Estimates, from a fitted model

# ML-estimated energy gap [electron volts]; ML-estimated melting point [K]; ML-estimated thermal conductivity [W m⁻¹ K⁻¹]; ML-estimated formation energy [eV/atom]
K2Pt0.2Pd0.8I6 1.13, 650, 0.61, -0.8
Mn0.97Co0.03O 3.75, 2000, 6.4, -2.0
Na0.98Tl0.02LaSe2 2.88, 1600, 1.8, -1.9
Nd2W2.95Mo0.05O12 3.86, 1500, 1.9, -2.7
CsScTe2O6 3.95, 1300, 1.2, -2.0
Ta4Zn6Sr2Br3N11 2.55, 1600, 2.6, -1.0
PbCu2CdS4 1.15, 1000, 2.8, -0.42
As2Ni3S8 1.18, 940, 2.9, -0.33
Cu2CdGeS1.4Se2.6 1.56, 1100, 1.6, -0.45
MgHg3Se4 0.67, 1100, 0.9, -0.51
NaB0.2Ga0.8O2 (R-3c) 4.20, 1400, 2.5, -2.3
BaZr0.8Hf0.2O3 4.71, 2800, 4.4, -3.7
RbYTl3VO6 2.61, 1200, 0.9, -2.1
PrLaTeSO (P4/nmm) 1.93, 1900, 1.7, -2.8
YbIn3S6 1.35, 1400, 1.4, -1.1
Bi4Sr7Se13 0.99, 1400, 0.71, -1.4
CdSb2HF13 5.88, 580, 1.4, -2.3
Bi2CN3Cl 2.21, 880, 1.6, -0.07
Cu2HgSn0.2Ge0.8S4 1.30, 1200, 1.3, -0.39
Ga2Sr6BaS10 3.28, 1600, 1.0, -2.0
CuAsSeTe 0.76, 760, 1.6, -0.14
K0.4Cs0.6AsSe2 1.81, 730, 0.66, -0.68
Ge0.06Te0.2Pb0.94O0.8 1.42, 1100, 0.9, -1.1
GeKSe4Y 2.24, 1200, 1.1, -1.3